compound  symmetry  case  functional  remark  result
Na2AgCr2O8  P2_1/c, no. 14  (102) slab  ML-DFT-r2SCAN  -  meta-GGA (r2SCAN) adsorption energy for *H -1.9 eV
crystalline Zr3Mg on amorphous ZrO2 with 7 O/nm² between them  -  -  ML-DFT-r2SCAN  a learned potential made the glass  ideal work of separation with unrelaxed surfaces 3.2 J m-2
TlF(001)/Sb2S3(100) stack  -  -  ML-r²SCAN+rVV10 with HSE06 band edges  -  valence band step from Sb2S3 to TlF -0.8 eV
non-crystalline AlSiScOxNy (Al:Si:Sc = 49:37:14, O:N = 50:50)  -  -  ML-r²SCAN with HSE06's shift  a learned potential made the glass; this method failed a lab check  predicted optical gap E_opt from Tauc extrapolation 4.5 eV
interface between Hf and Ge(110)  -  -  ML-DFT-r2SCAN  -  γ_int -0.9 J m-2
SnW3(PO4)6  P1, no. 1  -  ML-r²SCAN+U and HSE06  -  static dielectric constant ε_0 9
ZnTe(111)B/CaGa4O7(20-1) stack  -  -  ML-r²SCAN+rVV10 with HSE06 band edges  -  valence band step from CaGa4O7 to ZnTe 2.4 eV
Rb2NaScSb2  Ibam  temperature: 300  ML-r²SCAN+rVV10  -  average LTC at 300 K excluding isotope scattering, from r2SCAN Boltzmann transport calculations 1.4 W/(m·K)